Crystal & Method & Remark & Electron barrier from the first layer into the second [eV] \\
\hline
In0.3125Ga0.6875As0.25Sb0.75/InSb heterojunction, pseudomorphic on GaSb(110) & ML-HSE06 + SOC & this method failed a lab check & 0.25 \\
In0.8125Al0.1875As/In0.125Ga0.875As0.125Sb0.875 heterojunction, pseudomorphic on InP(110) & ML-HSE06 + SOC & this method failed a lab check & 0.47 \\
In0.5Al0.5As/In0.75Al0.25As0.5Sb0.5 heterojunction, pseudomorphic on GaAs0.25Sb0.75(001) & ML-HSE06 + SOC & this method failed a lab check & -0.03 \\
In0.25Al0.5Ga0.25N/Al0.375Ga0.625N heterojunction, pseudomorphic on GaN(10−10) & ML-HSE06 + SOC & this method failed a lab check & 0.51 \\
Al0.3125Ga0.6875As/In0.25Ga0.75As heterojunction, pseudomorphic on InP(001) & ML-HSE06 + SOC & this method failed a lab check & -0.43 \\
In0.125Al0.1875Ga0.6875As/AlAs0.25Sb0.75 heterojunction, pseudomorphic on GaAs(001) & ML-HSE06 + SOC & this method failed a lab check & -0.03 \\
GaAs/Al0.3125Ga0.6875P heterojunction, pseudomorphic on GaP(001) & ML-HSE06 + SOC & this method failed a lab check & -0.11 \\
Zn0.0625Cd0.9375S0.0625Te0.9375/InSb on CdTe(001) & ML-HSE06 + SOC & this method failed a lab check & -0.38 \\
GaAs/In0.25Al0.5625Ga0.1875As on GaAs0.8125Sb0.1875(001) & ML-HSE06 + SOC & this method failed a lab check & 0.34 \\
Cd0.875Mg0.125Te/MgS0.1875Se0.8125 on InSb(110) & ML-HSE06 + SOC & this method failed a lab check & -0.03 \\
Al0.375Ga0.625As/In0.25Ga0.75As heterojunction, pseudomorphic on In0.25Al0.75P(110) & ML-HSE06 + SOC & this method failed a lab check & -0.40 \\
MgS0.25Se0.75/GaAs0.0625Sb0.9375 on InP(110) & ML-HSE06 + SOC & this method failed a lab check & -0.21 \\